lithium metaaluminate (space group R3̄m), evaluated at temperature T = 300 K by ML-r2SCAN → percentage of the inverse lifetime of heat-carrying phonons due to four-phonon collisions 11.6